Estimated by a model fitted to DFT

{"formula": "wurtzite ZnO", "case": "+1 state of interstitial In atoms", "xc": "estimated r2SCAN", "hopping barrier for long-range diffusion [eV]": 0.74}
{"formula": "wurtzite AlN", "case": "-4 state of Cd_Al + V_Al complex", "xc": "estimated r2SCAN", "migration barrier [eV]": 2.4}
{"formula": "TiO2", "sg": "P42/mnm", "case": "interstitial Y atom [+3], rutile", "xc": "estimated r2SCAN", "kinetic barrier to long-range diffusion [eV]": 1.37}
{"formula": "monoclinic HfO2", "case": "interstitial B in charge state +1", "xc": "ML-predicted r2SCAN", "energy barrier for diffusion (excluding formation) [eV]": 1.13}
{"formula": "fluorite-type NiSi2", "case": "Sc_Si + V_Si complex", "xc": "surrogate r2SCAN", "long-range migration barrier [eV]": 1.96}
{"formula": "SiC", "sg": "F-43m", "case": "O_Si bound to a nearest-neighbour Si vacancy carrying total charge +2, 3C", "xc": "ML-estimated HSE06", "kinetic barrier to long-range diffusion [eV]": 6.24}
{"formula": "ZnSe", "sg": "F-43m", "case": "Zr_Zn with a neighbouring V_Zn with charge 0, zinc-blende", "xc": "surrogate HSE06", "migration energy [eV]": 1.62}
{"formula": "CaF2", "case": "vacancy-mediated Ta_Ca (V_Ca partner) [+1], fluorite-type", "xc": "ML-HSE06", "migration barrier [eV]": 2.67}
{"formula": "SnO2", "sg": "P42/mnm", "case": "interstitially diffusing As with charge +1, rutile", "xc": "estimated HSE06", "energy barrier for diffusion (excluding formation) [eV]": 0.77}
{"formula": "diamond", "case": "interstitial Br atoms, q = 0", "xc": "ML-estimated r2SCAN", "migration energy [eV]": 3.3}
{"formula": "Ge", "sg": "Fd-3m", "case": "Au migration by the interstitial mechanism, diamond-cubic, charge +1", "xc": "ML-predicted r2SCAN", "diffusion barrier [eV]": 0.17}
{"formula": "In2O3", "case": "Pd_i [0], bixbyite", "xc": "ML-HSE06", "kinetic barrier to long-range diffusion [eV]": 0.74}